# Values estimated by a neural network for real and hypothetical materials (not simulated directly)

Sc-Y-Rh compound ScY₃Rh₄ (P4/mmm, tetragonal) / ML-r²SCAN / unscreened plasma frequency: 4.47 eV